Estimated by a model fitted to DFT

crystal  functional  remark  work of separation W<sub>sep</sub> [J/m^2]
P4/nmm BiOCl(001) on P-3m1 CaMg2Sb2(0001)  estimated r2SCAN+rVV10  -  0.48
Fddd TiGe2(111) on R-3m NaTmS2(10-14)  estimated r2SCAN+rVV10  this method failed a lab check: work of separation  0.58
Im-3m Ta(110) on R-3m MgB9N(0001)  estimated r2SCAN+rVV10  this method failed a lab check: work of separation  3.88
P63/mmc Cd(0001) on P6/mmm YB2(10-10)  estimated r2SCAN+rVV10  -  1.94